Task: estimate the ML-r²SCAN+rVV10 result for amorphous InSbTe (atomic ratio In:Sb:Te = 17:43:40) (remark: a learned potential made the glass).
Answer: formation energy per atom (E_form) -0.05 eV atom⁻¹

Q: What does ML-r²SCAN+rVV10 give for amorphous Ta88Nb12 oxide (remark: a learned potential made the glass)?
A: The formation energy per atom (E_form) is -3.01 eV atom⁻¹.